According to ML-r2SCAN, Rb<sub>2</sub>Sr<sub>4</sub>Li<sub>2</sub>TeS<sub>6</sub> (space group #2) has a predicted band-gap energy of 1.78 eV.